Throughout this document, values are a machine-learned model's estimates of what the named functional would produce, not calculations or measurements. Some random noise has been added.

Based on surrogate r2SCAN+rVV10, the separation energy per unit area (after relaxation, impurity kept on the side that minimizes the energy) for RuAl(110)/rhombohedral perovskite-type LaAlO3(10-14) with H at 2.5 atoms per nm² between film and substrate (remark: this method failed a lab check: a work of adhesion's change between two substrates) is estimated at 1.9 J/m².
If surrogate r2SCAN is used for the Ag(001)/SnO2(101) (rutile structure) interface with an amount of F equivalent to 0.45 ML (remark: not checked against measurements), the resulting separation energy per unit area (after relaxation, impurity kept on the side that minimizes the energy) is 1.6 J/m².
Modelling a film of Pb(111) on Zr-ended Zr2SnC(0001) (211 MAX structure) with a sheet density of 1.0e15 Cl atoms per cm² at the interface (remark: this method has passed no lab check, and failed one on pairs that react) with surrogate r2SCAN+rVV10, one finds that the interfacial work of separation (both surfaces relaxed, impurity retained by the one that binds it more strongly) is 0.3 J/m².
When Au(111) deposited over 9.1 atoms of H per square nanometre on rock salt-type SrO(001) (remark: this method failed a lab check: a work of adhesion's change between two substrates) is treated with surrogate r2SCAN+rVV10, the relaxed separation work is 1.40 J/m².
Entry for the Ag(111)/Ti-ended Ti5Si3(10-11) (Mn5Si3 structure) junction incorporating 7.4 B atoms per square nanometre (remark: this method has passed no lab check, and failed one on pairs that react): surrogate r2SCAN+rVV10 relaxed separation work (lower of the values for leaving the impurity on the film or on the substrate) = 1.8 J/m².
In surrogate r2SCAN, the relaxed separation work associated with In(101) in contact with rock salt-type LiF(110) across an interface containing 6.0e14 atoms/cm² of B (remark: not checked against measurements) is 0.57 J/m².
For the work of separation after relaxation of HfGeO4(001) (scheelite structure) coated with Au(001), with 8.5 atoms/nm² of C at the boundary (remark: this method failed a lab check: a work of adhesion's change between two substrates), surrogate r2SCAN+rVV10 yields 0.6 J/m2.
As for the Rh(111)/LiNbO3(11-20) (lithium niobate structure) stack with Cl at a coverage of 3/4 ML between the layers (remark: this method failed a lab check: a work of adhesion's change between two substrates), the relaxed separation work (lower of the values for leaving the impurity on the film or on the substrate) with surrogate r2SCAN+rVV10 comes out at 0.3 J/m2.
